Q: What does ML-DFT (r2SCAN) give for a-Si0.72Sr0.15Ta0.13O1.101N0.542 (remark: a learned potential made the glass)?
A: The energy of formation (E_form) is -2.29 eV per atom.

Q: What does ML-r²SCAN with HSE06 band edges give for V_Sn in Sn2ZnO5 (Cmcm) (in the growth that favours it most) (remark: further charges may be stable)?
A: The defect formation energy at mid-gap is 5.75 eV.

Q: What does ML-r²SCAN with HSE06's shift give for a-(SiO2)0.621(K2O)0.214(B2O3)0.166 (remark: a learned potential made the glass; this method failed a lab check)?
A: The estimated optical band gap (Tauc) is 6.40 eV.

Task: estimate the ML-DFT (r2SCAN) result for the (10-13) surface of V3TcC2 (P63/mmc).
Answer: E_surf 2.76 J m-2